We used a machine-learned model to estimate what the named method would give for every value below; these are not calculations or measurements. Some random noise has been added.

Entry for Ir(111) deposited over 10.9 hydrogen atoms per square nanometre on Nb2O5(110) (remark: this method failed a lab check: a work of adhesion's change between two substrates): ML-predicted r2SCAN+rVV10 interfacial work of separation = 0.86 J m-2.
For an interstitial zinc atom at an interface site in the amorphous In0.8Nb0.2O1.7/Si(100) stack (remark: an idealized interface; a learned potential made the glass), we find the ML-predicted r2SCAN dopant segregation energy to be -1.9 eV.
Here the binding energy (positive if they attract) (between neutral defects) for the Ga-Cl pair (Ga_Si–Cl_i) in Si is given by ML-predicted HSE06 as 0.9 eV.
At the ML-predicted HSE06 level, the pairing energy (isolated defects minus complex) for neutral defects for Bi substituting for C paired with interstitial Fe (Bi_{C}–Fe_{i}) in 3C-SiC is about 0.7 eV.
Our ML-predicted HSE06 estimate of the association energy (neutral defects, positive means attraction) for the Bi_O–N_i pair in α-tin(II) oxide (No. 129) is 0.4 eV.
Next is a Cl substitutional on O adjacent to a Mg substitutional on N (ClO–MgN) in sinoite (Si₂N₂O), where ML-predicted HSE06 puts the binding energy (positive if they attract) (between neutral defects) at 4.0 eV.
ML-predicted r2SCAN+rVV10 | Re(0001) on Hf-terminated SrHfO3(010) with 1.1e15 atoms/cm² of sulfur between them (remark: this method failed a lab check: a work of adhesion's change between two substrates) | relaxed adhesion energy (work per area to split the interface, minimized over which surface keeps the impurity) | about 0.9 J m-2
For a vacancy of O next to S on O's site in rhombohedral LaAlO3 (R-3c), the E_bind for neutral defects (positive means attraction) at the ML-predicted HSE06 level of theory is about 0.9 eV.
If you need the interfacial work of separation (both surfaces relaxed, impurity retained by the one that binds it more strongly) for an interface holding 8.2 atoms/nm² of chlorine between Rh(111) and OsO2(101) (remark: not checked against measurements), ML-predicted r2SCAN gives about 0.7 J m-2.
For the relaxed work of separation of a film of Pd(111) on PtCoO2(11-20) with manganese at a dose of 1.4e15 cm^-2 at the interface (remark: this method has passed no lab check, and failed one on pairs that react), ML-predicted r2SCAN+rVV10 yields 4.4 J m-2.
For S on Te's site next to interstitial W in zinc-blende CdTe (F-43m), the E_b for neutral pair from neutral constituents (positive = bound) at the ML-predicted HSE06 level of theory is 0.7 eV.
Checked the ML-predicted HSE06 pair binding energy (isolated defects minus complex) for neutral defects for the Ag(Ge)–Al(i) pair in rutile GeO2 (P4_2/mnm, tetragonal) and got about 4.6 eV.
The ML-predicted HSE06 result for the Eb (energy released on pairing) for neutral pair from neutral constituents of a defect pair of an interstitial Ni atom and O on a lattice site in Si-I is 1.84 eV.
The dopant segregation energy for one indium atom in place of a host Si atom in the interfacial region of NiSi2/SiGe(100) (remark: an idealized interface), according to ML-predicted r2SCAN, is about -0.70 eV.
Method: ML-predicted HSE06; property: binding energy E<sub>b</sub> (energy cost of separating the pair) for neutral defects; structure: interstitial Hf next to interstitial vanadium in zinc-blende SiGe (F-43m, an ordered alloy); value: 1.1 eV.
Estimated complex binding energy for neutral pair from neutral constituents (isolated defects minus complex) for As on O's site next to La on Ti's site in rutile TiO2 (P42/mnm) (ML-predicted HSE06): 1.5 eV.
